# Values estimated by a neural network for possibly hypothetical materials (not simulated directly)

ML-r²SCAN run on SrCu6Si2 (P4/mmm), (101) surface finished: H2O adsorption energy (r2SCAN) = -0.76 eV
ML-RPBE run on Pt5Zn (P21/c), (100) surface finished: work function = 5.06 eV
ML-LDA run on Al3BO5(21-31) surface (P63/mcm) finished: surface energy γ = 1.27 J m-2
ML-r²SCAN+rVV10 with HSE06 band edges run on Rh(001) on Sr-ended SrHfO3(010) (orthorhombic perovskite structure) finished: n-type barrier height = 2.66 eV
ML-r²SCAN with hybrid band edges run on film of Ti2Y2O7 on SiGe (remark: a learned potential made the glass; this method failed a lab check) finished: conduction band lineup (Ti2Y2O7 measured from SiGe) = 1.23 eV
ML-r²SCAN run on AgAlB (P-6m2) finished: E_form = 0.07 eV per atom
ML-r²SCAN run on AsRb3 (P63/mmc) finished: electronic dielectric constant = 6.98
ML-r²SCAN run on GeSc2 (R-3m), neutral V_{Ge} center, under germanium-rich conditions finished: energy of formation = 3.48 eV
an ML model of a learned potential run on amorphous Se77Ge16Sb7 finished: mass density (ρ) = 4.22 g/cm^3
ML-r²SCAN run on CaSnO3 (I4/mcm), neutral O vacancy, O-rich finished: energy of formation = 4.60 eV
ML-r²SCAN run on AlGaAs2(001) with a TaPd3 overlayer finished: interface energy per unit area = 0.63 J m-2
ML-r²SCAN+rVV10 run on amorphous SiO2-B2O3-MgO-GeO2 (molar ratio 66.3:18.3:9.5:5.9) (remark: a learned potential made the glass) finished: mass density (ρ) = 2.25 g/cm^3
ML-r²SCAN+D3 run on amorphous Sb56As29Si15 (remark: a learned potential made the glass) finished: estimated electronic band gap ignoring tail states = 1.11 eV
ML-r²SCAN run on Si(001) with a TiAl3 overlayer, with Sb segregation finished: interface energy per unit area = 1.17 J m-2
ML-HSE06 run on Cu2Na4STe2 (Cmcm) finished: electronic dielectric constant = 5.01
ML-r²SCAN+rVV10 run on AgLa3Ru(010) surface (Cmm2) finished: work function = 2.79 eV